Read every value below as a machine-learned estimate of what the stated method would give, not as a calculation or measurement. Some random noise has been added.

This section concerns Ta(110) on HfO2(001) (tetragonal zirconia type) with 10.5 atoms of fluorine per square nanometre trapped beneath the film (remark: not checked against measurements), whose interfacial work of separation in ML-DFT-r2SCAN is about 0.70 J m-2.
Going by ML-r²SCAN+rVV10, the interfacial work of separation for Nb(110)/Ru-terminated caesium chloride-structured RuSi(111) with an amount of hydrogen equivalent to 0.80 ML between film and substrate (remark: this method has passed no lab check, and failed one on pairs that react) should be 3.3 J m-2.
This section concerns an interface holding 6.8 chlorine atoms per square nanometre between Pd(111) and Hf-terminated orthorhombic perovskite-structured SrHfO3(101) (remark: this method failed a lab check: a work of adhesion's change between two substrates), whose relaxed work of separation (impurity left on the energetically preferred surface) in ML-r²SCAN+rVV10 is 0.85 J m-2.
ML-r²SCAN+rVV10 | the Sn(100)-on-C40-structured TaSi2(10-11) interface carrying an amount of manganese equivalent to 0.92 ML (remark: this method has passed no lab check, and failed one on pairs that react) | impurity-modified work of separation | about 2.5 J m-2
System: Cu3Au(111) on Co-terminated FeSi-structured CoSi(111) with 7.0e14 hydrogen atoms per square centimetre where the two meet (remark: this method has passed no lab check, and failed one on pairs that react); functional: ML-r²SCAN+rVV10; separation energy per unit area (after relaxation, impurity kept on the side that minimizes the energy): 2.1 J m-2.
The relaxed work of separation (impurity left on the energetically preferred surface) obtained with ML-r²SCAN+rVV10 for a film of In(101) on Al-terminated 211 MAX-structured Ti2AlN(0001) with 13.1 carbon atoms per square nanometre at the interface (remark: this method has passed no lab check, and failed one on pairs that react) is 0.97 J m-2.
